Predictions of a model fitted to DFT for real and hypothetical materials:

At the ML-HSE06 level, Ag2WOF6 in Cc, No. 9 shows a heat of formation of -2.03 eV atom⁻¹.
According to ML-r2SCAN, GdMoO4Cl in C2/m, No. 12 has an electronic dielectric constant of 3.50.
At the ML-r²SCAN+rVV10 with HSE06 band edges level, monolayer Bi2Se3 in contact with Cu(110) (remark: this method failed a lab check) shows an n-SBH of -0.81 eV.
According to ML-HSE06, on the structure from optB88-vdW, PbO (plumbous oxide) in Pnma, No. 62 has an electronic contribution to the relative permittivity at the HSE06 level of 6.26.
At the ML-r2SCAN level, Y2WRe3 in P63/mmc, No. 194 shows an elastic shear modulus of 63 GPa.
At the ML-r2SCAN level, ScCoRuSn in F-43m, No. 216 shows a resistivity ρ at 300 K of 19.2 μΩ·cm.
At the ML-r²SCAN+rVV10 level, a tetragonal YB4(110)/cubic TiC(100) junction (remark: this method failed a lab check) shows a work of separation of 2.80 J m⁻².
According to ML-r2SCAN, Sm2SiO4Te in Pbcm, No. 57 (remark: 4f levels left out) has an estimated electronic band gap of 2.44 eV.